ML estimates for possibly hypothetical materials (not first-principles results)

CoSc4Zr3 (Cmcm, no. 63) was studied in ML-r²SCAN, where its maximum sphere-projected spin moment equals 1.17 μB.